These calculated values have been blurred a little, so none is exact

alpha-Al2O3, gallium–silicon defect pair (Ga_{Al}–Si_{Al})
functional: approximate HSE06
E(+/-) - E_VBM: 7.3 eV

3C-SiC, diffusion of interstitial tin, q = +2
functional: approximate HSE06
remark: The final single points moved r2SCAN's barrier by +0.29 eV, so it depends on the k-points, or on which electronic state a run finds; In r2SCAN another form that isn't compact lies up to 0.3 eV below the one that the barrier counts from; At the lowest form or the saddle a carrier is only weakly bound, and spreads over much of the supercell; At the highest saddle the closed shell isn't the lowest electronic state
migration barrier for 3D diffusion: 4.59 eV

HfZrO4 in Pc, carbon–tungsten defect pair (C_{O}–W_{Hf}), chemically ordered alloy
functional: approximate HSE06
E_CBM - E(-/2-): 0.58 eV

diamond cubic Si, carbon–antimony defect pair (C_{Si}–Sb_{Si})
functional: approximate HSE06
binding energy of the complex (neutral pair from neutral constituents, positive if bound): -0.12 eV

bixbyite In2O3 in Ia-3, Ga on In's site next to N on O's site
functional: approximate HSE06
binding energy of the complex ((Ga_{In}-N_{O})× formed from Ga_{In}× + N_{O}×, positive if bound): 0.03 eV

wurtzite AlN, carbon–gallium defect pair (C_{N}–Ga_{Al})
functional: approximate HSE06
binding energy of the complex ((C_{N}-Ga_{Al})′ formed from C_{N}′ + Ga_{Al}×, positive if bound): 0.71 eV

h-BN in P63/mmc, C on B's site next to C on B's site
functional: approximate HSE06
binding energy of the complex ((C_{B}-C_{B})•• formed from C_{B}• + C_{B}•, positive if bound): -1.92 eV

monoclinic Ga2O3, carbon–titanium defect pair (C_{O}–Ti_{Ga})
functional: approximate HSE06
E(3+/+) - E_VBM: 2.27 eV

monoclinic HfO2 in P21/c, Nb on Hf's site next to interstitial O
functional: approximate HSE06
binding energy of the complex (neutral pair from neutral constituents, positive if bound): 1.19 eV

tetragonal SrTiO3 in I4/mcm, vacancy–hydrogen defect pair (V_{Ti}–H_{i})
functional: approximate HSE06
remark: sensitive to the host's soft mode; the perfect host can distort, which the reference lacks; the host may rearrange around v_Ti–H_i(+1)
E_CBM - E(+/3-): 2.07 eV

GaN in P63mc, K migration by the interstitial mechanism, wurtzite, charge +1
functional: approximate r²SCAN
migration barrier within the (0 0 1) plane: 0.55 eV

C in Fd-3m, Ge on C's site next to P on C's site
functional: approximate HSE06
binding energy of the complex (n-type limit, E_F = E_c, positive if bound): -1.82 eV